{"formula": "orthorhombic S2NiSi3", "sg": "Fmmm, #69", "xc": "ML-r2SCAN", "solar energy absorption of an opaque layer [%]": 60.5}
{"formula": "rhombohedral lithium potassium tantalum nitride (Li3KTaN3)", "sg": "R-3, #148", "xc": "ML-r2SCAN shifted to the HSE06 gap", "refractive index for 589 nm light polarised normal to the c axis": 2.23}
{"formula": "rhombohedral palladium germanide (Pd6Ge5)", "sg": "R-3c, #167", "xc": "ML-r2SCAN", "vibrational free energy at 50 K [meV/atom]": 24.6}
{"formula": "orthorhombic Nb-Pt compound NbPt5", "sg": "Cmmm, #65", "xc": "ML-r2SCAN", "11 component of the elastic stiffness tensor in Voigt notation [GPa]": 355}
{"formula": "BaSrAgSb", "sg": "F-43m", "xc": "ML-r2SCAN+rVV10", "transverse acoustic velocity [km s⁻¹]": 1.93}
{"formula": "trigonal Ba3MgGe2O8", "sg": "P-3m1, #164", "xc": "ML-r2SCAN", "hole DOS mass mdh [mₑ]": 8.9}
{"formula": "tetragonal magnesium manganese mercury phosphide (MgMn6HgP5)", "sg": "I-4m2, #119", "xc": "ML-r2SCAN", "imaginary part of the interband dielectric function at 0.75 eV": 21.5}
{"formula": "Ca4In2Zn", "sg": "R-3m", "xc": "ML-r2SCAN", "13 component of the elastic stiffness tensor in Voigt notation [GPa]": 15}
{"formula": "hexagonal titanium iridium nitride (Ti4IrN3)", "sg": "P63/mmc, #194", "xc": "ML-r2SCAN", "product of resistivity and electron mean free path along the least favourable axis [×10⁻¹⁶ Ω m²]": 17.4}
{"formula": "tetragonal cobalt telluride (Co5Te4)", "sg": "P4mm, #99", "xc": "ML-r2SCAN", "density ρ [g/cm³]": 7.38}
{"formula": "La2ZrAlZn2", "sg": "P4/nmm", "xc": "ML-r2SCAN", "66 component of the elastic stiffness tensor in Voigt notation [GPa]": 44.0}
{"formula": "orthorhombic AgAlO2", "xc": "ML-r2SCAN", "electron effective mass mn* (density of states) [mₑ]": 0.40}